Approximate values from a learned model:

We ran ML-r2SCAN with HSE06 band edges on a vacancy on the S sublattice in TaCu3O2S2 (Cmm2, no. 35) (remark: further charges may be stable) and found that its transition level above valence band (0/-1) is 2.32 eV.